Learned estimates of DFT results for possibly hypothetical materials (not first-principles results):

Within ML-DFT-r2SCAN, a (100) slab of monoclinic B5 Mo1 (space group C2/m, no. 12) is found to have a work function of 5.26 eV.